Rough figures, taken from calculations and perturbed at random

* monoclinic HfO2 [P21/c], Lu on Hf's site next to Sc on Hf's site: approximate HSE (remark: the host may rearrange around Lu_Hf–Sc_Hf(+2); the host may rearrange around Sc_Hf(+1)) binding energy (positive if they attract) (Lu_Hf(+1) + Sc_Hf(+1) → Lu_Hf–Sc_Hf(+2)) 1.01 eV
* 4H-SiC, boron–carbon defect pair (B_Si–C_i): approximate HSE binding energy (positive if they attract) (between neutral defects) 4.58 eV
* C [Fd-3m], As on C's site next to Be on C's site: approximate HSE binding energy (positive if they attract) (Fermi level at the conduction band's bottom) 2.09 eV
* CuAu-I ordered In0.5Ga0.5As, silicon–vacancy defect pair (SiIn–VGa), ordered alloy: approximate HSE (remark: Si_In–v_Ga can rearrange into a lower defect; v_Ga can rearrange into a lower defect) binding energy (positive if they attract) (Fermi level at mid-gap) 0.57 eV